Estimated by a model fitted to DFT

Fd-3m LaRh<sub>2</sub>(100)/R-3m RbLaO<sub>2</sub>(10-14) interface; surrogate r²SCAN+rVV10 (remark: this method failed a lab check: work of separation); interfacial work of separation 1.29 J/m^2
P63/mmc Be(0001) on I-42d CdGeAs2(101); surrogate r²SCAN+rVV10 (remark: this method failed a lab check: work of separation); interfacial work of separation 0.88 J/m^2